Machine-learning estimates, not calculations

## Cu3Au(111)/fluorite-type CoSi2(110) interface
ML-predicted r2SCAN+rVV10 results
remark: this method has passed no lab check, and failed one on pairs that react
work of separation: 2.94 J/m²

## Zr(0001) on SiO2(0001) (quartz structure)
ML-predicted r2SCAN+rVV10 results
remark: this method failed a lab check: a work of adhesion's change between two substrates
work of separation: 0.45 J/m²

## TaNi2(112) on CuAlTe2(110)
ML-predicted r2SCAN+rVV10 results
remark: this method failed a lab check: work of separation
work of separation: 2.41 J/m²

## C2/m Nb2Se(001) on I4/m Nb4N5(001)
ML-predicted r2SCAN+rVV10 results
work of separation: 1.36 J/m²